Formula  Symmetry  Case  Theory  Remark  Result
cubic CuI (110) deposited on chalcopyrite AgGaTe2 (110)  -  -  ML-r2SCAN+rVV10  this method failed a lab check  work of interfacial separation 0.60 J m-2
monoclinic Rb3Ba2PaSe6  #12  -  ML-DFT-HSE06  -  estimated band gap 2.91 eV
trigonal SrMg2Bi2  #164  -  ML-r2SCAN+rVV10  -  modulus of rigidity (G) 26.8 GPa
tetragonal SrSnSb2 (103) surface  #140  -  ML-r2SCAN+rVV10  -  E_vac − EF 3.85 eV
amorphous SiO2/HfO2 with an oxide layer of 50% Nb and 50% Ho  -  -  ML-DFT-r2SCAN  a learned potential made the glass; this method failed a lab check; the HfO2 is largely crystalline  change in threshold voltage -0.143 V
monoclinic SrMgSi2O6  #15  at 300 K  ML-DFT-r2SCAN  -  isotopically pure κph 6.7 W m⁻¹ K⁻¹
orthorhombic Mn2GeSb9  #62  -  ML-DFT-r2SCAN  -  modulus of rigidity (G) 26.4 GPa
triclinic TeSe3O  #1  nitrogen at the oxygen position  ML-r2SCAN+rVV10 with HSE06 band edges  further charges may be stable  acceptor ionization energy (0/-1) 0.22 eV
tetragonal NbNi6Te  #123  -  ML-DFT-r2SCAN  -  free-carrier plasma frequency 3.08 eV
Al alloyed with I (T = 450 K)  -  -  ML-DFT-r2SCAN  -  grain boundary segregation free energy -1.81 eV
interface of AlAs0.0625P0.6875Sb0.25 with Cd0.9375Zn0.0625S grown on Zn0.0625Cd0.9375S(001)  -  -  ML-HSE06 + SOC  this method failed a lab check  Ev(AlAs0.0625P0.6875Sb0.25) - Ev(Zn0.0625Cd0.9375S) 1.29 eV
trigonal Ir3AgBi (11-20) surface  #157  -  ML-DFT-PBEsol  -  E_vac − EF 4.63 eV